# Neural-network predictions for known or invented materials

| Compound | Space group | Case | Functional | Remark | Result |
|---|---|---|---|---|---|
| CuHf(PO4)2 | Cmce | (001) surface, from the bulk band edges | ML-r2SCAN | - | ionization potential 7.4 eV |
| HfVN₂ | I4/mmm, No. 139 | - | ML-PBEsol + SOC | - | room-temperature resistivity 47 μΩ cm |
| Lu₅Re₂C₇ | Cmmm, No. 65 | - | ML-r²SCAN, quasi-harmonic to first order | - | r2SCAN-calculated average linear thermal expansivity at T = 300 K 6 ppm/°C |
| ordered LaGe₀.₂₅Si₁.₇₅ | P1̄, No. 2 | neutral Ge vacancy defect, Ge-rich | ML-r2SCAN | - | E_f 0.8 eV |
| Sn(101)–1L-HfSe₂ interface | - | - | ML-r²SCAN+rVV10 | - | unrelaxed work of adhesion 0.4 J/m² |
| V₈CuAgSe₁₆ | Pm, No. 6 | - | ML-r2SCAN | - | predicted VBM–CBM gap 0.0 eV |
| RbPSe2 | P-1 | - | ML-r²SCAN+rVV10 | - | hole effective mass 2.9 mₑ |
| VAsF | Pmmn, No. 59 | (021)-oriented surface | ML-r2SCAN | - | electron work function 5.0 eV |
| Co₃Ni₂Ir₉Pd₄ | P4/nmm, No. 129 | - | ML-r2SCAN | - | shear modulus 133 GPa |
| TiRe on diamond(110) | - | - | ML-r²SCAN with HSE06 band edges | this method failed a lab check | Ec − EF at the interface 4.4 eV |
| In0.4375Ga0.5625As/In0.5Ga0.5As on InP(001) | - | - | ML-HSE06 + SOC | this method failed a lab check | conduction band offset Ec(In₀.₅Ga₀.₅As) − Ec(In₀.₄₃₇₅Ga₀.₅₆₂₅As) 0.0 eV |
| C16H18O3 | P21 | - | ML-r²SCAN+rVV10 | - | electron effective mass 8 mₑ |
| monoclinic HfZrO₄(001) [ferroelectric hafnia (100)] on a SnO₂(110) substrate, coincidence cell 2 | - | - | ML-r²SCAN+rVV10 with HSE06 band edges | - | valence band offset Ev(HfZrO₄) − Ev(SnO₂) -0.1 eV |
| CdAlAsSe | Pmn2₁, No. 31 | Se vacancy defect | ML-HSE06 | further charges may be stable | ε(+1/0) − Ev 0.7 eV |
| NdNiSi | P4/nmm, No. 129 | (102)-oriented surface | ML-r²SCAN+rVV10 | - | electron work function 3.5 eV |
| face-centered cubic Zn | - | single gold impurity atom | ML-r2SCAN | - | enthalpy of solution from the pure element -0.1 eV |